At the ML-r2SCAN+rVV10 level, amorphous Zr0.51Ge0.45Ti0.04O2 (remark: a learned potential made the glass) shows a Young's modulus of 99 GPa. According to ML-r2SCAN and r2SCAN+rVV10, K2PrCl5 (Pnma) has an electronic permittivity of 2.88. At the ML-DFT (r2SCAN) level, La2Zn6Ge3 (P-62m) shows a plasma frequency of 1.51 eV. According to ML-DD-RSH-CAM, O-site Se (Se_O) in Cu2Hf2O5 (C2/c) (remark: further charges may be stable) has a transition level above valence band (+1/0) of 1.08 eV. At the ML-DFT (r2SCAN) level, a neutral S vacancy in ZnAlAsS (Pmn21) (S-rich) shows a formation energy of 4.28 eV. According to ML-r2SCAN+rVV10, F-43m Li2AgSb(110) on F-43m SiC(110) (remark: this method failed a lab check) has a work of separation of 1.75 J/m². According to ML-DFT (r2SCAN), the Ta12Be3Al3Sn2W3 (123) surface (Immm) has a surface energy of 2.45 J/m². At the ML-r2SCAN with HSE06's shift level, amorphous aluminum hafnium oxynitride (Hf/(Al+Hf) = 0.35, N/(N+O) = 0.28) (remark: a learned potential made the glass; this method failed a lab check) shows a predicted Tauc gap of 4.26 eV. At the ML-hybrid DFT (HSE06) level, Sn2NF (R-3m) shows an electronic permittivity of 8.5. At the ML-r2SCAN and r2SCAN+rVV10 level, RhSCl (C2/m) shows a static dielectric constant of 9.6. According to ML-DFT (r2SCAN), the Al host with H solute at T = 450 K has a free energy of segregation to grain boundaries of -0.21 eV. According to ML-DFT (r2SCAN), Sr3AcO4 (C2/m) has a bulk modulus of 95 GPa. At the ML-r2SCAN with HSE06 band edges level, a native Zn interstitial (Zn_i) in trirutile ZnTa2O6 (remark: further charges may be stable) shows a transition level above valence band (+1/0) of 3.88 eV. According to ML-DFT (r2SCAN), the Y2In–β-Ga2O3(100) interface has an interface energy of -5.82 J/m². At the ML-r2SCAN+rVV10 with HSE06 band edges level, Fm-3m Na2S(111) on Fm-3m NaCl(100) shows a valence offset (film less substrate) of 2.41 eV. According to ML-r2SCAN+rVV10, monolayer MoSe2 on HfSiS has a unrelaxed work of separation of 0.30 J/m².